Estimates, from a fitted model

For each compound: ML-estimated modulus of elasticity [GPa]; ML-estimated bulk modulus [gigapascals]; ML-estimated volume per atom V₀ [Å^3]; ML-estimated characteristic Debye temperature [K]
NiPd₄ is 160 187 14.06 300
Ta0.35V0.65C is 490 303 9.92 751
NaGaH6N2 is 30 17.5 10.80 343
Fe₅.₉Sb₆.₁Ru₄ is 150 137 16.55 309
Hf₅Si₃ is 240 146 18.22 354
Hf₀.₉₇W₀.₀₃C is 450 248 12.70 559
N₂SiZr is 300 195 11.51 626
Au₂CaO₁₆S₄ is 34 20.6 14.64 248